Machine-learning estimates, not calculations

Q: What does ML-predicted r2SCAN give for the W_Ga–V_Ga complex with charge 0 in Ga2O3 (β-phase)?
A: The migration barrier is 3.01 eV.

Q: What does estimated r2SCAN give for Hf migration by the interstitial mechanism in AlN [P63mc] (wurtzite, charge +4)?
A: The migration barrier is 2 eV.

Task: estimate the estimated HSE06 result for S_O with a neighbouring V_O [0] in rutile SnO2.
Answer: long-range migration barrier 3.15 eV

Q: What does ML-estimated r2SCAN give for the Ru interstitial carrying total charge +1 in ZrO2 [P42/nmc] (tetragonal)?
A: The migration enthalpy is 1.87 eV.

Q: What does surrogate HSE06 give for yttrium migration by the interstitial mechanism in GaP [F-43m] (zinc-blende, charge +3)?
A: The migration barrier is 1.81 eV.

Q: What does surrogate r2SCAN give for tungsten migration by the interstitial mechanism in Y3Al5O12 [Ia-3d] (garnet, charge 0)?
A: The rate-limiting migration barrier is 1.28 eV.

Q: What does ML-r2SCAN give for Ru interstitial carrying total charge +4 in HfO2 [Pca21] (polar orthorhombic)?
A: The migration barrier is 3.13 eV.

Task: estimate the ML-estimated r2SCAN result for Cd-site Sc with an adjacent Cd vacancy in charge state -1 in zinc-blende CdTe.
Answer: kinetic barrier to long-range diffusion 1.15 eV

Task: estimate the ML-predicted r2SCAN result for migration of interstitial Ru in GaN [P63mc] (wurtzite, charge +1).
Answer: activation energy for migration 1.49 eV

Task: estimate the ML-r2SCAN result for Sn migration by the interstitial mechanism in SiC [P63mc] (4H, charge +4).
Answer: energy barrier for diffusion (excluding formation) 3.55 eV

Task: estimate the estimated r2SCAN result for Co migration by the interstitial mechanism in TiO2 [P42/mnm] (rutile, charge 0).
Answer: hopping barrier for long-range diffusion 0.53 eV

Q: What does ML-r2SCAN give for interstitially diffusing As with charge -1 in ZnO [P63mc] (wurtzite)?
A: The migration energy is 0.92 eV.

Q: What does surrogate r2SCAN give for I on interstitial sites in charge state -1 in MgO [Fm-3m] (rock-salt)?
A: The activation energy for migration is 1.68 eV.

Q: What does ML-estimated r2SCAN give for Cu migration by the vacancy mechanism in In2O3 [Ia-3] (bixbyite, on In's site, paired with a vacancy of In, charge -5)?
A: The migration barrier is 1.87 eV.

Q: What does surrogate r2SCAN give for mobile interstitial Ga in the -1 charge state in AlAs [F-43m] (zinc-blende)?
A: The rate-limiting migration barrier is 0.94 eV.

Q: What does ML-predicted r2SCAN give for N_Ni bound to a nearest-neighbour Ni vacancy in fcc Ni?
A: The rate-limiting migration barrier is 1.26 eV.